Surrogate-model predictions for possibly hypothetical materials:

amorphous SiO₂/HfO₂ with a mixed-oxide dipole layer (75% Sc, 25% Tc)
functional: ML-r²SCAN
remark: a learned potential made the glass; this method failed a lab check; the HfO2 is largely crystalline
threshold shift: -0.215 V

zirconium carbide (Zr₅C₂) (C2/c), (110) surface plane
functional: ML-r²SCAN
surface energy: 2.06 J/m2

1L-Bi₂Te₃ supported on TaN(100)
functional: ML-r2SCAN+rVV10
unrelaxed work of separation: 1.54 J/m²

ScMo₂O₆N (110) (Pa-3), from the bulk band edges
functional: ML-HSE
ionization energy: 9.28 eV

gadolinium aluminum oxide (Gd₃AlO) (Pnma), (100) surface plane
functional: ML-RPBE
adsorption energy of H by RPBE: -0.86 eV

Sc(0001) bonded to β-NaFeO2-type LiGaO₂(010)
functional: ML-r2SCAN+rVV10 with HSE06 band edges
electron barrier: 0.65 eV

1L-WS₂ supported on graphite
functional: ML-r2SCAN+rVV10 with HSE06 band edges
remark: this method failed a lab check
electron barrier: 0.71 eV

SrMo₄O₈(PO₄)₂ (I-42m), F_O center, growth conditions giving the lowest defect formation energy
functional: ML-r2SCAN with HSE06 band edges
remark: further charges may be stable
formation energy with Fermi level in mid gap: 1.12 eV

Zr3PdZn2 (P-3m1)
functional: ML-PBEsol+SOC
phonon-limited resistivity at 300 K: 126 μΩ cm

hafnium yttrium zirconium nitride (Hf₄Y₂ZrN) (P-3m1)
functional: ML-r²SCAN
plasma frequency: 2.74 eV

TlCSO₅ (P-1), 300 K
functional: ML-r²SCAN
isotopically pure lattice thermal conductivity: 0.67 W/(m K)

crystalline Pt3Mo on amorphous Al2O3 with 4.5 O/nm² between them
functional: ML-r²SCAN
remark: a learned potential made the glass; this method failed a lab check
effective work function: 5.84 eV

amorphous 44.2SiO₂-16.3Ta₂O₅-26.7ZrO₂-12.8HfO₂ (mol%)
functional: ML-r2SCAN+rVV10
remark: a learned potential made the glass
Young's modulus: 84 GPa

W (P63/mmc), dilute Zn solute
functional: ML-r²SCAN
heat of solution from its element: 1.20 eV

a-Al₀.₅₅Hf₀.₃₇La₀.₀₈O₁.₃₇₆N₀.₂₀₆
functional: ML-r2SCAN+rVV10
remark: a learned potential made the glass
Young's modulus: 145 GPa

nickel aluminum germanide (Ni₅Al₂Ge) (I4/mmm), (213) surface plane
functional: ML-r²SCAN
surface energy: 1.89 J/m2

erbium nickel antimonide (ErNiSb) (F-43m)
functional: ML-r2SCAN+rVV10
mean electron mass: 0.63 m_e

AlInP₂(100) [zincblende (110)]/CaBr₂(100) junction
functional: ML-r2SCAN+rVV10 with HSE06 band edges
valence offset (film less substrate): 2.08 eV

yttrium magnesium gallium germanide (YMg₂GaGe₂) (Pmc2₁), (211) surface plane
functional: ML-r²SCAN
surface energy: 0.77 J/m2

CuAu(101) on Y2SiO5(001) (X2 oxyorthosilicate structure)
functional: ML-r2SCAN+rVV10
remark: this method failed a lab check
work of separation: 0.89 J/m²

CuAu(101) bonded to GeO₂(100) (rutile type)
functional: ML-r2SCAN+rVV10
remark: this method failed a lab check
work of separation: 0.56 J/m²

amorphous 50.4Al₂O₃-20.5Lu₂O₃-29.1TiO₂ (mol%)
functional: ML-r2SCAN+rVV10
remark: a learned potential made the glass
formation energy: -3.39 eV/atom

amorphous As14Ga14Te53Se19
functional: ML-r2SCAN+D3
remark: a learned potential made the glass
formation energy: -0.09 eV/atom

a-Si₀.₇₁Ti₀.₂B₀.₀₉O₁.₄₇₁N₀.₃₂₃
functional: ML-r²SCAN
remark: a learned potential made the glass
static dielectric constant: 6.33